Ru as a dilute alloying solute in W was studied in ML-r2SCAN, where its solution enthalpy referenced to the pure solute element equals 0.86 eV.